Surrogate-model predictions

TiRu(111)/Na3P(10-10) stack
functional: estimated r2SCAN+rVV10
remark: this method failed a lab check: work of separation
work of separation: 1.59 J/m²

Zn(0001) on NiSi2(110) (fluorite structure)
functional: estimated r2SCAN+rVV10
remark: this method has passed no lab check, and failed one on pairs that react
work of separation: 1.7 J/m²

Yb(110)/TiO2(101) [I41/amd] stack
functional: estimated r2SCAN+rVV10
remark: this method failed a lab check: work of separation
work of separation: 1.98 J/m²

Ac(111)/Cu3Al(001) stack
functional: estimated r2SCAN+rVV10
work of separation: 2.51 J/m²

Ti(10-11)/Ti2O3(01-12) stack
functional: estimated r2SCAN+rVV10
work of separation: 2.85 J/m²

Nb3Au(110)/trigonal SiO2(10-10) stack
functional: estimated r2SCAN+rVV10
remark: this method failed a lab check: work of separation
work of separation: 3.45 J/m²

tetragonal HfO2(101)/MgI2(0001) stack
functional: estimated r2SCAN+rVV10
work of separation: 0.29 J/m²

Fm-3m PtIn2(111) on P4/mbm V3B2(110)
functional: estimated r2SCAN+rVV10
work of separation: 2.97 J/m²

Ti3Ge(110)/Ti5Si3(10-10) stack
functional: estimated r2SCAN+rVV10
work of separation: 3.8 J/m²

K(110) on a La2SiO5(100) substrate
functional: estimated r2SCAN+rVV10
remark: this method failed a lab check: a work of adhesion's change between two substrates
work of separation: 0.56 J/m²

CrO2(110)/ZnSe(110) stack
functional: estimated r2SCAN+rVV10
remark: this method failed a lab check: work of separation
work of separation: 0.74 J/m²

Cd(10-11)/TaAs(001) stack
functional: estimated r2SCAN+rVV10
work of separation: 2.62 J/m²

ZrTe2(0001)/Pd3Sn(110) stack
functional: estimated r2SCAN+rVV10
work of separation: 1.44 J/m²

V(111)/LuIr2(100) stack
functional: estimated r2SCAN+rVV10
work of separation: 5.44 J/m²

SrTl(110)/NaYS2(10-14) stack
functional: estimated r2SCAN+rVV10
remark: this method failed a lab check: work of separation
work of separation: 0.69 J/m²

FeRh(110)/SrSn(001) stack
functional: estimated r2SCAN+rVV10
work of separation: 1.93 J/m²

P63/mmc Ru(0001) on P-3m1 Mg3Sb2(10-11)
functional: estimated r2SCAN+rVV10
remark: this method failed a lab check: work of separation
work of separation: 2.17 J/m²

Nb2AlC(0001)/monoclinic BiVO4(010) stack
functional: estimated r2SCAN+rVV10
remark: this method failed a lab check: work of separation
work of separation: 3.44 J/m²

Al(111) on Ti-ended Ti2AlN(0001) (211 MAX structure)
functional: estimated r2SCAN+rVV10
remark: this method has passed no lab check, and failed one on pairs that react
work of separation: 3.99 J/m²

Ti2AlN(0001)/ferroelectric orthorhombic HfO2(110) stack
functional: estimated r2SCAN+rVV10
remark: this method failed a lab check: work of separation
work of separation: 2.8 J/m²

FePt(001)/K(110) stack
functional: estimated r2SCAN+rVV10
work of separation: 1.33 J/m²

TiTe2(0001)/CoGe(100) stack
functional: estimated r2SCAN+rVV10
work of separation: 0.82 J/m²

Pt2Ge(11-21)/NiSi(111) stack
functional: estimated r2SCAN+rVV10
work of separation: 3.16 J/m²

Ta2Ni(101)/Ho2O2Se(01-11) stack
functional: estimated r2SCAN+rVV10
remark: this method failed a lab check: work of separation
work of separation: 2.19 J/m²